* NiAu2Zn2 [C2/m]: ML-LDA estimated electronic band gap 0.00 eV